Approximate values from a learned model for materials that may not exist (not simulated directly)

Calculations on Ca2BaSe3 (space group Immm) with ML-r²SCAN+rVV10 yield a modulus of elasticity in shear of 30 GPa.
With ML-r2SCAN, we obtain for Eu3Ni3ZnAs4 (space group Pmmm) a modulus of elasticity in shear of 47 GPa.
With ML-r2SCAN, we obtain for CaMn3Ge2Te6 (space group R-3m) a modulus of elasticity in shear of 27 GPa.
Calculations on Sr6Ca3Zn3Sb2As3P3 (space group Cmc2_1) with ML-r²SCAN+rVV10 yield a modulus of elasticity in shear of 32 GPa.
With ML-LDA, we obtain for LaNi3As2 (space group C2/m) a modulus of elasticity in shear of 55 GPa.
Calculations on LaNb(NO4)2(SO4) (space group Cc) with ML-r²SCAN+rVV10 yield a modulus of elasticity in shear of 15 GPa.
Calculations on Ba3Mg2In10Rh10 (space group Cmcm) with ML-r2SCAN yield a modulus of elasticity in shear of 35 GPa.
With ML-r²SCAN+rVV10, we obtain for Rh4IrS3 (space group I4/mmm) a modulus of elasticity in shear of 86 GPa.